# Output of a DFT surrogate for real and hypothetical materials (not calculations)

Al$_{18}$Co$_{66}$Ta$_{16}$ amorphous alloy
functional: ML-r2SCAN meta-GGA
remark: a learned potential made the glass
formation energy: -0.1 eV/atom

B$_7$Cu$_6$W$_{87}$ amorphous alloy
functional: ML-r2SCAN meta-GGA
remark: a learned potential made the glass
formation energy: 0.4 eV/atom

amorphous Si78N14Na8 oxide
functional: ML-r2SCAN+rVV10
remark: a learned potential made the glass
formation energy: -2.8 eV/atom

a-Ba$_{27}$Sb$_{12}$Te$_{61}$
functional: ML-r2SCAN+rVV10
remark: a learned potential made the glass
formation energy: -0.8 eV/atom

a-C$_{11}$Te$_{89}$ (density 2.317 g/cm³)
functional: ML-r2SCAN+rVV10
remark: a learned potential made the glass
formation energy: 0.3 eV/atom

a-Ge$_8$Sb$_8$Si$_{41}$Te$_{43}$
functional: ML-r2SCAN+rVV10
remark: a learned potential made the glass
formation energy: 0.1 eV/atom

amorphous Sb46W42Ge12
functional: ML-r2SCAN+rVV10
remark: a learned potential made the glass
formation energy: 0.3 eV/atom

a-Co$_{16}$Fe$_{25}$P$_{36}$Si$_{23}$
functional: ML-r2SCAN meta-GGA
remark: a learned potential made the glass
formation energy: -0.2 eV/atom